Task: estimate the ML-HSE06 with spin–orbit coupling result for the In0.375Ga0.625As0.75P0.25/Ga0.875Al0.125As heterojunction grown on GaP0.25Sb0.75(110).
Answer: predicted second layer's gap 0.535 eV

Q: What does ML-HSE06 with spin–orbit coupling give for the Cd0.625Zn0.375Se/Cd0.6875Zn0.3125S heterojunction grown on GaAs(001)?
A: The predicted second layer's gap is 2.35 eV.

Task: estimate the ML-HSE06 with spin–orbit coupling result for the AlSb0.6875P0.3125/Ga0.8125Al0.1875P heterojunction grown on Al0.3125Ga0.6875P(001).
Answer: predicted second layer's gap 2.22 eV

Task: estimate the ML-HSE06 with spin–orbit coupling result for the Ga0.0625Al0.9375P/ZnS0.25Se0.5625Te0.1875 heterojunction grown on GaAs(001).
Answer: predicted second layer's gap 2.10 eV